Estimates, from a fitted model

Each compound, then its ML-estimated Hill shear modulus [GPa]
Co16Ge7Ta6, 82
Fe2IO8Y, 62
CaH2S2, 11.6
Al6Ba3NiSe13, 17.9
Co7C3, 86
CsCdI3, 6.6
Fe2.925Ca0.081Mg0.069Al1.9Si2.4Ge0.6O12, 92
BaIO2Sb, 17.4
AsTi2, 72
AgBa4ClO4, 23.4
F21S3Sc, 4.33
Mn0.931Co0.049Mg0.01Ca0.01CO3, 46.4
F3P, 3.73
Sm0.68Y0.32, 19.9
Mg1.9Be0.1Sn0.55Ge0.44Bi0.01, 37.4
K0.8Li0.2CuVO4, 28.5
C2Si2Y3, 68
cubic Mg2Sn0.264Si0.176Ge0.55Bi0.01 (space group Fm-3m), 42.2
Sn3Si0.5Ge0.5, 25.9
YF2, 37.9
LaMnSc, 18.6
GeSnZr2, 60
orthorhombic AsCoLiS4 (space group Pnma), 18.4
Ge2V, 107
O7P2SZn, 30.3
CuFeZr2, 43.2
Ga3Gd2Li, 47.6
Ca2ZrIn2Co2, 32.6
Al2O7Pr2Sr, 106
Ta0.15Ti0.126Hf0.714V2.01, 36.6
Ti3Si0.7Ge0.3C2, 137
Br2HgI2Rb2, 4.48